Read every value below as a machine-learned estimate of what the stated method would give, not as a calculation or measurement. Some random noise has been added.

Based on ML-predicted r²SCAN, the dopant segregation energy (positive if the dopant prefers the semiconductor interior to every interface site) for the lithium interstitial at the boundary between Ge(110) and a film of Y₃Si₅ (remark: an idealized interface) is estimated at about -1.2 eV.
For the segregation energy (final minus initial energy as the dopant leaves the semiconductor interior for the best interface site) for an interstitial oxygen atom in the interfacial region of Ca/Si(110) (remark: an idealized interface), the ML-predicted r²SCAN value is about -3.18 eV.
The interface segregation energy (referenced to the dopant inside the semiconductor, negative if the best interface site attracts it) that ML-predicted r²SCAN assigns to the Zr/Si(111) heterointerface hosting a single boron atom replacing Si (remark: an idealized interface) is -1.1 eV.
[ML-predicted r²SCAN] The segregation energy (best interface site versus semiconductor bulk, negative values favour pile-up) for interstitial gold placed at the Sc₃RuC₄-on-Si(110) interface (remark: an idealized interface) is -3.74 eV.
For the segregation energy (minimum dopant energy over interface sites minus its energy within the semiconductor) of one magnesium atom in place of a host Si atom located at the Si(111)/YGe (CrB type) boundary (remark: an idealized interface), ML-predicted r²SCAN yields -2.55 eV.
Density functional theory with ML-predicted r²SCAN puts the energy of segregation (dopant at the optimal interface site minus dopant in the semiconductor) for the silver interstitial located at the SiGe(110)/Ti boundary (remark: an idealized interface) at -2.3 eV.
The ML-predicted r²SCAN prediction for the interface segregation energy of a single vanadium interstitial in the interfacial region of Mo₃Ge (A15)/Ge(110) (remark: an idealized interface) is -3.00 eV.
This section concerns ruthenium at an interstitial site where VRh meets Ge(001) (remark: an idealized interface), whose bulk-to-interface segregation energy in ML-predicted r²SCAN is about -1.99 eV.
For substitutional aluminum at the Ge(111) face beneath a layer of PtGa₂ (fluorite type) (remark: an idealized interface), ML-predicted r²SCAN gives the segregation energy per atom (most stable interface position minus a position inside the semiconductor) as -0.9 eV.
The ML-predicted r²SCAN prediction for the segregation energy (energy change on moving the dopant from inside the semiconductor to its most stable interface site) of the B_i defect at the interface of W (bcc) on Si(110) (remark: an idealized interface) is about -3.60 eV.
For an extra chromium atom between lattice sites at the junction of a-Zr₀.₇La₀.₃O₁.₈₅ and Si(001) (remark: an idealized interface; a learned potential made the glass), ML-predicted r²SCAN gives the segregation energy (dopant energy at the best interface site minus that inside the semiconductor) as 0.5 eV.
If ML-predicted r²SCAN is used for copper at an interstitial site at the junction of TaCr₂ and Ge(001) (remark: an idealized interface), the resulting minimum segregation energy (interface minus semiconductor interior, at the most favourable site) is -1.3 eV.
The ML-predicted r²SCAN interfacial segregation energy (energy at the preferred interface site, taking the semiconductor interior as zero) for a single scandium interstitial at the interface of Si(111) with an overlayer of WGe₂ (remark: an idealized interface) is -2.2 eV.
ML-predicted r²SCAN best-site segregation energy (interface minus semiconductor interior) for interstitial vanadium at the interface between a-Zr₀.₉Al₀.₁O₁.₉₅ and Si(001) (remark: an idealized interface; a learned potential made the glass): 0.0 eV.
Note that the ML-predicted r²SCAN interface segregation energy (lowest-energy interface site minus semiconductor bulk site) for an interface between Pb (fcc) and Si(110) containing a single phosphorus atom replacing Si (remark: an idealized interface) is -1.33 eV.
At the ML-predicted r²SCAN level, the best-site segregation energy for the Sn (white tin)/Si(111) heterointerface hosting interstitial nitrogen (remark: an idealized interface) is about -0.7 eV.
The ML-predicted r²SCAN data give the segregation energy (dopant energy at the best interface site minus that inside the semiconductor) for gallium at a site normally held by Si located at the SiGe(001)/a-Al₀.₉Mg₀.₁O₁.₄₅ boundary (remark: an idealized interface; a learned potential made the glass) as 0.2 eV.
ML-predicted r²SCAN predicts the interfacial dopant segregation energy for the Se_Si substitutional defect at the interface that Si(111) forms with IrGe (remark: an idealized interface) to be -0.8 eV.
